Predictions of a model fitted to DFT for known or invented materials (not first-principles results).

ML-r²SCAN run on PtIrNi3Al3 [I4/mcm] finished: imaginary part of the interband dielectric function at 2 eV = 17.6
ML-r²SCAN run on In4V12Al17La5 [P-4] finished: imaginary part of the interband dielectric function at 2 eV = 25.0
ML-r²SCAN run on InTa2Ti2 [R-3m] finished: imaginary part of the interband dielectric function at 2 eV = 22.1
ML-r²SCAN run on Ga8Zn2Mg [C2/m] finished: imaginary part of the interband dielectric function at 2 eV = 27.3